Learned estimates of DFT results for possibly hypothetical materials (not first-principles results).

Y4Cu4TeSeS2O4 [P4mm, no. 99] by ML-r2SCAN → electronic permittivity 7.11
PbMn2O5 [P-1, no. 2] by ML-r2SCAN+U and HSE06 → electronic permittivity 5.51
K3InSb2 [C2/c, no. 15] by ML-HSE06 → electronic permittivity 6.93
La2Ge4CN6 [P21/c] by ML-HSE06 → electronic permittivity 5.67
MgSb2O2F8 [P-31m, no. 162] by ML-HSE06 → electronic permittivity 2.20
GdAlO3 [Pna2_1, no. 33] by ML-r2SCAN → electronic permittivity by r2SCAN 3.89
Li2Ti2VN5 [Fmm2, no. 42] by ML-HSE06 → electronic permittivity 10.0
LaBi6SbS12 [P-3, no. 147] by ML-r2SCAN → electronic permittivity by r2SCAN 10.5
KNb(PO4)2 [C2/c, no. 15] by ML-HSE06 → electronic permittivity 2.80
Cs6Cr4Sb2Mo2O17 [P2/c, no. 13] by ML-HSE06 → electronic permittivity 3.77
LaNiS2(S2) [P-1, no. 2] by ML-HSE06 → electronic permittivity 7.06
MgAlRhO4 [Imma, no. 74] by ML-r2SCAN → electronic permittivity by r2SCAN 4.41